Machine-learning estimates, not calculations

Formula	Symmetry	System	Theory	Migration barrier [eV]
monoclinic ZrO$_{2}$	-	Nb hopping between interstitial positions, net charge +5	ML-r2SCAN meta-GGA	2.16
polar orthorhombic HfO$_{2}$	-	Cu hopping between interstitial positions, singly negative	surrogate r2SCAN meta-GGA	1.19
wurtzite BeO	-	Au hopping between interstitial positions, singly negative	ML-estimated HSE06 hybrid DFT	1.04
GaSb	-	Va$_{\mathrm{Ga}}$-mediated Na$_{\mathrm{Ga}}$ diffusion, triply negative	estimated HSE06 hybrid DFT	2.1
MgO	Fm-3m	Fe migration by the vacancy mechanism, rock-salt, on Mg's site, paired with a vacancy of Mg, charge -2	ML-predicted r2SCAN meta-GGA	1.99
AlN	-	Va$_{\mathrm{Al}}$-mediated Mn$_{\mathrm{Al}}$ diffusion, net charge -4	ML-r2SCAN meta-GGA	2.36
3C-SiC	-	Va$_{\mathrm{C}}$-mediated Cd$_{\mathrm{C}}$ diffusion, singly negative	estimated HSE06 hybrid DFT	5.23
HfSiO4	I41/amd	Re migration by the interstitial mechanism, zircon-type, charge +3	ML-predicted HSE06 hybrid DFT	1.36
AlAs	F-43m	Br migration by the vacancy mechanism, zinc-blende, on As's site, paired with a vacancy of As, charge -1	ML-HSE06 hybrid DFT	2.81
bixbyite Y$_{2}$O$_{3}$	-	I hopping between interstitial positions, singly positive	ML-r2SCAN meta-GGA	1.24
rock salt ZrN	-	Va$_{\mathrm{N}}$-mediated Mn$_{\mathrm{N}}$ diffusion	ML-predicted r2SCAN meta-GGA	3.77
Si	Fd-3m	N migration by the interstitial mechanism, diamond-cubic, charge 0	ML-estimated r2SCAN meta-GGA	0.86
SiGe	F-43m	Mn migration by the interstitial mechanism, ordered zinc-blende, charge +2	estimated HSE06 hybrid DFT	0.76
C54 TiSi$_{2}$	-	Va$_{\mathrm{Si}}$-mediated Al$_{\mathrm{Si}}$ diffusion	ML-r2SCAN meta-GGA	1.13
GaN	-	Va$_{\mathrm{Ga}}$-mediated Lu$_{\mathrm{Ga}}$ diffusion, triply negative	ML-predicted r2SCAN meta-GGA	2.46
CdTe	F-43m	La migration by the interstitial mechanism, zinc-blende, charge +3	estimated r2SCAN meta-GGA	1.13
ZnSe	-	Va$_{\mathrm{Se}}$-mediated C$_{\mathrm{Se}}$ diffusion, doubly negative	ML-predicted r2SCAN meta-GGA	2.37
rutile TiO$_{2}$	-	F hopping between interstitial positions, singly positive	surrogate r2SCAN meta-GGA	1.53
GaAs	F-43m	Te migration by the interstitial mechanism, zinc-blende, charge 0	ML-r2SCAN meta-GGA	1
Al2O3	C2/m	Mo migration by the interstitial mechanism, θ-phase, charge +1	ML-r2SCAN meta-GGA	0.72
YOF	R-3m	Mn migration by the interstitial mechanism, rhombohedral, charge +1	ML-estimated r2SCAN meta-GGA	1.82
garnet Y$_{3}$Al$_{5}$O$_{12}$	-	B hopping between interstitial positions, singly positive	ML-predicted r2SCAN meta-GGA	1.3
TiC	Fm-3m	Ni migration by the vacancy mechanism, rock-salt, on Ti's site, paired with a vacancy of Ti	estimated r2SCAN meta-GGA	4.64
ZnTe	-	Mn hopping between interstitial positions, doubly positive	ML-estimated r2SCAN meta-GGA	0.48